The numbers that follow are not calculations or measurements: all are machine-learned estimates of what the specified method would give. Some random noise has been added.

Going by estimated r²SCAN+rVV10, the interfacial work of separation (both surfaces relaxed, impurity retained by the one that binds it more strongly) for a film of TiN(001) on La-terminated La2SiO5(010) with 5.7 atoms of nitrogen per square nanometre at the interface (remark: this method failed a lab check: a work of adhesion's change between two substrates) should be 1.5 J/m².
The estimated r²SCAN+rVV10 number for the interfacial work of separation of β-gallia-type Ga2O3(100) coated with Rh(001), with chlorine at a dose of 2.8e14 cm^-2 at the boundary (remark: this method failed a lab check: a work of adhesion's change between two substrates) is about 0.3 J/m².
Using estimated r²SCAN, we find that the relaxed film-substrate work of separation for the interface between Cu(001) and YOF(0001) containing 1.1e15 chromium atoms per square centimetre (remark: not checked against measurements) is about 0.8 J/m².
Checked the estimated r²SCAN work of separation after relaxation for the interface between Os(0001) and Ta2C(01-12) containing chlorine impurities at 1.2e15 cm⁻² (remark: not checked against measurements) and got 0.28 J/m².
For the Pd(111)/Ta2C(01-12) boundary decorated with hydrogen at an areal density of 13.3 nm^-2 (remark: not checked against measurements), we find the estimated r²SCAN work of separation after relaxation to be about 3.1 J/m².
Note that the estimated r²SCAN+rVV10 interfacial work of separation (both surfaces relaxed, impurity retained by the one that binds it more strongly) for CuAu(101) in contact with Zr-terminated ZrB2(0001) across an interface containing an amount of nitrogen equivalent to 3/4 ML (remark: this method has passed no lab check, and failed one on pairs that react) is 1.73 J/m².
As for the Ir(001)/YVO4(100) stack with chlorine at a coverage of 1 ML between the layers (remark: this method failed a lab check: a work of adhesion's change between two substrates), the film-substrate work of separation (including relaxation, with the impurity remaining on the surface where it is more stable) with estimated r²SCAN+rVV10 comes out at 0.6 J/m².
Entry for Cr(110) bonded to Ta-terminated tungsten carbide-type TaN(0001) with 2.7 atoms of oxygen per square nanometre in between (remark: this method has passed no lab check, and failed one on pairs that react): estimated r²SCAN+rVV10 separation energy per unit area (after relaxation, impurity kept on the side that minimizes the energy) = 4.2 J/m².
